Estimates, from a fitted model

# ML-estimated bulk modulus [gigapascals]; ML-estimated melting point [K]; ML-estimated thermal conductivity [W/(m K)]
LiNO2 | 26, 520, 2.54
K(RuP3)4 | 160, 1600, 8.9
Ni2Mo3N0.8Li0.2 | 320, 1700, 9.6
Ga12Ir4La | 120, 1400, 5.8
Co0.98Fe0.02 | 190, 1700, 133
Y2(WO4)3 | 45, 1400, 2.81
Sr3Zn | 16, 850, 18.9
MnSe3 | 38, 980, 1.82
Br2O3 | 17, 380, 2.10
ZnS4Pd3 | 110, 1300, 5.1
CaEr6Ge13C3N20 | 120, 1600, 4.45
Zr4SiC3 | 180, 2900, 27.7
Li2Fe2 | 53, 920, 28.6
FeH2PdS5 (#15) | 25, 720, 4.21
Na2Ni2O7SeSi | 78, 1300, 2.12
EuTeO4 | 110, 1500, 3.24